Surrogate-model predictions

Formula, Theory, Remark, Work of separation [J/m²]
P63/mcm Nb5N6(0001) on Fd-3m Ge(111), ML-r²SCAN+rVV10, this method failed a lab check: work of separation, 2.17
hexagonal TaSi2 (10-10)/orthorhombic Y4C5 (010) interface, ML-r²SCAN+rVV10, -, 3.65
Pm-3m RbCaF3(100) on R3m Ga3PO7(11-20), ML-r²SCAN+rVV10, -, 1.53
Cmm2 V2MoO8(010) on R-3m GaGeTe(0001), ML-r²SCAN+rVV10, -, 0.33
cubic Co2MnSn (111)/tetragonal ZrO2 (101) interface, ML-r²SCAN+rVV10, this method failed a lab check: work of separation, 1.91
cubic LaSn3 (100)/tetragonal YB4 (001) interface, ML-r²SCAN+rVV10, -, 2.73
RuAl(110) on MoSi-ended Mo3Si(001) (A15 structure), ML-r²SCAN+rVV10, "this method has passed no lab check, and failed one on pairs that react", 4.37
P63/mmc K3As(10-10) on R-3 CaSnF6(01-12), ML-r²SCAN+rVV10, -, 0.88